Estimated by a model fitted to DFT

Crystal & Symmetry & Case & Method & Remark & Result \\
\hline
hexagonal La2O3 & - & beryllium on the lanthanum site paired with germanium in place of one lanthanum atom & ML-HSE06 & shallow levels aren't counted & ε(+3/+2) − E_V 0.38 eV \\
HfZrO4 & Pc & first-neighbour pair formed by a single F interstitial and the Sc-on-Hf substitution, an ordered alloy & ML-predicted HSE06 & - & neutral complex dissociation energy 0.97 eV \\
polar orthorhombic HfO2 & - & 1NN complex of As occupying one Hf site with Cu at an interstitial site & ML-estimated HSE06 & - & binding energy of the neutral pair 3.09 eV \\
germanium & - & nitrogen at a germanium site beside substitutional potassium on the germanium sublattice & ML-predicted HSE06 & shallow levels aren't counted & transition level above valence band (-1/-2) 0.53 eV \\
beta-Si3N4 & - & Lu_Si substitutional defect in the first coordination shell of an extra K atom between lattice sites & ML-HSE06 & shallow levels aren't counted & E(0/-2) − E_VBM 5.3 eV \\
Sc2O3 & - & interstitial Pt [+2], bixbyite & ML-r2SCAN & - & energy barrier for diffusion (excluding formation) 1.87 eV \\
ZrO2 & - & Pd atom at an interstitial site with charge +2, tetragonal & ML-HSE06 & - & migration barrier 2.02 eV \\
crystalline InGaZnO4, with Ga and Zn ordered in rows & - & Sn on the Ga site beside a Fe_Ga substitution & ML-estimated HSE06 & - & binding energy (positive if they attract) (Fe_Ga(0) + Sn_Ga(+1) → Fe_Ga–Sn_Ga(+1)) 0.04 eV \\
Si2N2O & Cmc21 & Mg_Si-N_O pair & ML-HSE06 & - & binding energy when E_F lies at mid-gap -1.25 eV \\
wurtzite AlN & - & Cd occupying one Al site immediately neighbouring a single Hf atom replacing Al & ML-estimated HSE06 & - & binding energy (positive if they attract) (Cd_Al(-1) + Hf_Al(+1) → Cd_Al–Hf_Al(0)) 0.63 eV \\
rutile GeO2 & P42/mnm & La on Ge's site next to Te on O's site & estimated HSE06 & shallow levels aren't counted & +5/+3 thermodynamic level (from VBM) 0.41 eV \\
tetragonal SrTiO3 & - & substitutional Al on the Ti sublattice next to a Cd_Ti substitution & surrogate HSE06 & - & binding energy for Al_Ti(0) + Cd_Ti(0) → Al_Ti–Cd_Ti(0) 0.53 eV \\
alpha-Al2O3 & R-3c & first-neighbour pair formed by Ti on the Al sublattice and one Be atom in place of a host Al atom & ML-HSE06 & - & complex binding energy with E_F at mid-gap 0.77 eV \\
ZB InP & - & tin replacing an indium atom paired with an extra, interstitial sodium atom & surrogate HSE06 & shallow levels aren't counted & location of ε(+2/0) above the valence band edge 1.31 eV \\
bixbyite In2O3 & - & S on O's site next to Ti on In's site & ML-HSE06 & - & binding energy of the +7 complex -0.92 eV \\
zinc-blende AlAs & - & complex of niobium substituting for aluminum and tantalum replacing an aluminum atom & ML-HSE06 & shallow levels aren't counted & transition level above valence band (+2/+1) 0.93 eV \\
zinc-blende GaP & - & manganese interstitial beside silicon replacing a gallium atom & ML-HSE06 & - & binding energy of the pair in charge state 0 0.6 eV \\
zinc-blende ZnSe & F-43m & complex of Ga replacing a Se atom and a K atom at an interstitial site & ML-estimated HSE06 & shallow levels aren't counted & transition level for +1/0 relative to the VBM 0.73 eV \\
rock-salt TiC & - & vacancy-assisted Sn on C sites (with V_C) & ML-predicted r2SCAN & - & energy barrier for diffusion (excluding formation) 5.38 eV \\
litharge-type SnO & - & substitutional Sr on the Sn sublattice next to an extra, interstitial Co atom & surrogate HSE06 & shallow levels aren't counted & ε(+2/+1) − E_V 0.35 eV \\
YF3 & Pnma & B(i) with charge +3, orthorhombic & estimated HSE06 & - & migration energy 1.12 eV \\
SiGe & F-43m & migration of interstitial palladium, ordered zinc-blende, charge +1 & ML-estimated r2SCAN & - & long-range migration barrier 0.31 eV \\
fluorite CaF2 & - & As_F-Sn_Ca complex & ML-predicted HSE06 & - & charge-conserving binding energy for As_F(+2) + Sn_Ca(+2) → As_F–Sn_Ca(+4) -0.2 eV \\
ZnTe & F-43m & O_Te–V_Te pair, q = 0, zinc-blende & ML-HSE06 & - & kinetic barrier to long-range diffusion 2.1 eV \\